Rb$_{2}$TiTeSe$_{2}$ (Cmcm), Te$_{\mathrm{i}}$ migration, ion charge: 2, path: the easiest | ML-r²SCAN on a learned potential's paths | activation barrier for hopping: 0.35 eV
Ba$_{2}$Mn$_{2}$OSe$_{2}$F$_{2}$ (I4/mmm), Ba$_{\mathrm{i}}$ migration, ion charge: 2, path: the easiest | ML-r²SCAN on a learned potential's paths | activation barrier for hopping: 0.73 eV
Sc$_{6}$Sn$_{2}$CN (P4/mmm), V$_{\mathrm{N}}$ migration, path: the easiest | ML-r²SCAN on a learned potential's paths | activation barrier for hopping: 3.75 eV
Sn3O (R-3c), O migration by the vacancy mechanism, path: the easiest | ML-r²SCAN on a learned potential's paths | activation barrier for hopping: 1.16 eV
C13H17ClN2O (P-1), Cl migration by the vacancy mechanism, charge: 2, path: the easiest | ML-HSE06 on a learned potential's paths | activation barrier for hopping: 1.26 eV
Sr$_{5}$Pa$_{4}$O$_{15}$ (P$\bar{3}$m1), V$_{\mathrm{Sr}}$ migration, ion charge: 2, path: the easiest | ML-HSE06 on a learned potential's paths | activation barrier for hopping: 1.22 eV
lanthanum vanadate (LaVO$_{4}$) (I4$_{1}$/amd), v$_{\mathrm{La}}$ migration, ion charge: 3, path: the easiest | ML-r²SCAN on a learned potential's paths | activation barrier for hopping: 1.99 eV
ErHfN$_{2}$ (P6$_{3}$/mmc), V$_{\mathrm{N}}$ migration, path: the easiest | ML-r²SCAN on a learned potential's paths | activation barrier for hopping: 3.27 eV
MnRh$_{3}$Sb$_{4}$ (P2$_{1}$), V$_{\mathrm{Sb}}$ migration, path: the easiest | ML-r²SCAN on a learned potential's paths | activation barrier for hopping: 1.17 eV
CaNb2O6 (C2221), Ca migration by the vacancy mechanism, charge: 2, path: the easiest | ML-r²SCAN on a learned potential's paths | activation barrier for hopping: 2.04 eV
BeIn$_{2}$SnO$_{6}$ (R3), V$_{\mathrm{Be}}$ migration, ion charge: 2, path: the easiest | ML-r²SCAN on a learned potential's paths | activation barrier for hopping: 3.11 eV
Li$_{4}$CeO$_{4}$ (Cmcm), V$_{\mathrm{Li}}$ migration, ion charge: 2, path: the easiest | ML-HSE06 on a learned potential's paths | activation barrier for hopping: 0.54 eV
distrontium cuprate (Sr$_{2}$CuO$_{3}$) (Immm), Sr$_{\mathrm{i}}$ migration, ion charge: 2, path: the easiest | ML-r²SCAN on a learned potential's paths | activation barrier for hopping: 1.24 eV
MgFeGa (C2/c), V$_{\mathrm{Fe}}$ migration, path: the easiest | ML-r²SCAN on a learned potential's paths | activation barrier for hopping: 1.29 eV
MnSiO3 (R-3), O migration by the vacancy mechanism, charge: -2, path: the easiest | ML-HSE06 on a learned potential's paths | activation barrier for hopping: 0.82 eV
ordered Hf$_{0.875}$Ti$_{0.125}$Ge (Pban), Ge$_{\mathrm{i}}$ migration, path: the easiest | ML-r²SCAN on a learned potential's paths | activation barrier for hopping: 0.52 eV
AlNi$_{5}$Te$_{4}$Se$_{4}$ (Fm$\bar{3}$m), V$_{\mathrm{Se}}$ migration, path: the easiest | ML-r²SCAN on a learned potential's paths | activation barrier for hopping: 1.78 eV
Al$_{2}$Si$_{2}$O$_{7}$ (C2/m), V$_{\mathrm{Al}}$ migration, ion charge: 3, path: the easiest | ML-r²SCAN on a learned potential's paths | activation barrier for hopping: 1.67 eV
MoGe2 (P6/mmm), Ge migration by the vacancy mechanism, path: the easiest | ML-r²SCAN on a learned potential's paths | activation barrier for hopping: 0.44 eV
RuSn$_{2}$ (R$\bar{3}$m), Sn$_{\mathrm{i}}$ migration, path: the easiest | ML-r²SCAN on a learned potential's paths | activation barrier for hopping: 0.47 eV
Ta$_{7}$Ti$_{2}$P$_{3}$W$_{3}$C$_{6}$ (C2/c), C$_{\mathrm{i}}$ migration, path: the easiest | ML-r²SCAN on a learned potential's paths | activation barrier for hopping: 1.54 eV
barium metatantalate (BaTa$_{2}$O$_{6}$) (P$\bar{3}$1m), V$_{\mathrm{Ba}}$ migration, ion charge: 3, path: the easiest | ML-HSE06 on a learned potential's paths | activation barrier for hopping: 1.94 eV
Sr$_{3}$SiO (Pm$\bar{3}$m), V$_{\mathrm{O}}$ migration, path: the easiest | ML-r²SCAN+rVV10 on a learned potential's paths | activation barrier for hopping: 3.64 eV
Mg$_{3}$Ga$_{2}$ (P4$_{1}$32), V$_{\mathrm{Mg}}$ migration, path: the easiest | ML-r²SCAN on a learned potential's paths | activation barrier for hopping: 0.41 eV
BaTiO3 (P4mm), O migration by the vacancy mechanism, charge: -2, path: the easiest | ML-r²SCAN on a learned potential's paths | activation barrier for hopping: 0.54 eV
K$_{3}$Cr(CN)$_{6}$ (C2/c), V$_{\mathrm{K}}$ migration, ion charge: 2, path: the easiest | ML-HSE06 on a learned potential's paths | activation barrier for hopping: 0.58 eV
Y$_{5}$Ga$_{2}$ (Ibam), V$_{\mathrm{Y}}$ migration, path: the easiest | ML-r²SCAN on a learned potential's paths | activation barrier for hopping: 0.52 eV
Cu$_{2}$NiGeS$_{4}$ (I$\bar{4}$2m), Cu$_{\mathrm{i}}$ migration, ion charge: 1, path: the easiest | ML-r²SCAN on a learned potential's paths | activation barrier for hopping: 0.15 eV
LuMg$_{2}$InO$_{2}$(PO$_{4}$)$_{2}$ (P2$_{1}$/c), V$_{\mathrm{In}}$ migration, ion charge: 2, path: the easiest | ML-r²SCAN on a learned potential's paths | activation barrier for hopping: 2.00 eV
AcVO4 (I41/amd), Ac migration by the vacancy mechanism, charge: 3, path: the easiest | ML-r²SCAN on a learned potential's paths | activation barrier for hopping: 2.04 eV
Y$_{3}$SnSe$_{2}$ (P$\bar{3}$m1), Se$_{\mathrm{i}}$ migration, path: the easiest | ML-r²SCAN on a learned potential's paths | activation barrier for hopping: 0.68 eV
rubidium uranate (Rb$_{2}$UO$_{4}$) (I4/mmm), Rb$_{\mathrm{i}}$ migration, ion charge: 1, path: the easiest | ML-r²SCAN on a learned potential's paths | activation barrier for hopping: 0.30 eV